Estimates for ideal, clean interfaces

Within ML-predicted r2SCAN+rVV10, the cubic TiN(100)/cubic MgAg(110) interface is found to have an interface separation energy of 1.21 J/m^2.